Machine-learning estimates, not calculations

Ta₃B₂(110) on top of HgPo(100) was studied in ML-r²SCAN+rVV10, where its work of separation (WoS) equals 2.78 J/m².
Within ML-r²SCAN+rVV10, Ti₂GaN(0001) on top of PrBr₃(101̄0) (remark: this method failed a lab check: work of separation) is found to have a work of separation (WoS) of 1.09 J/m².
P-31m Li2ZrF6(10-10) on Cmc21 Si2N2O(010) was studied in ML-r²SCAN+rVV10, where its work of separation (WoS) equals 1.4 J/m².
Within ML-r²SCAN+rVV10, Te₂O₅(001) on top of Na₂Te(110) is found to have a work of separation (WoS) of 0.78 J/m².
Within ML-r²SCAN+rVV10, FeAl₃Si₂(001) on top of BaAg₂(011) is found to have a work of separation (WoS) of 1.84 J/m².
PtGe₂(010) on top of Pd₄Se(110) was studied in ML-r²SCAN+rVV10, where its work of separation (WoS) equals 3.13 J/m².
Within ML-r²SCAN+rVV10, TaAs(101) on top of MgSb₂O₆(001) (remark: this method failed a lab check: work of separation) is found to have a work of separation (WoS) of 2.82 J/m².
Within ML-r²SCAN+rVV10, La(111) on WO3(010) (monoclinic tungsten trioxide structure) (remark: this method failed a lab check: a work of adhesion's change between two substrates) is found to have an interfacial cleavage energy of 3.11 J/m².
Within ML-r²SCAN+rVV10, Ir(110) on top of CuGaO₂(011̄2) (remark: this method failed a lab check: work of separation) is found to have a work of separation (WoS) of 2.05 J/m².
Within ML-r²SCAN+rVV10, Mo₅Si₃(110) on top of Pt₂Ge(101̄0) is found to have a work of separation (WoS) of 4.03 J/m².
Within ML-r²SCAN+rVV10, GeAsSe(001) on top of Bi₂Sn₂O₇(110) is found to have a work of separation (WoS) of 0.22 J/m².
Ta₂Ni(211) on top of Cu(100) was studied in ML-r²SCAN+rVV10, where its work of separation (WoS) equals 4.22 J/m².
Within ML-r²SCAN+rVV10, I41md NbAs(101) on Im-3m Cr(100) is found to have a work of separation (WoS) of 3.12 J/m².
Within ML-r²SCAN+rVV10, LuIr₂(111) on top of FeSn(101̄0) is found to have a work of separation (WoS) of 3.33 J/m².
ScPt₃(100) on top of NbGa₃(001) was studied in ML-r²SCAN+rVV10, where its work of separation (WoS) equals 5.05 J/m².
Within ML-r²SCAN+rVV10, Pd₃S(001) on top of Ta₂C(0001) is found to have a work of separation (WoS) of 4.13 J/m².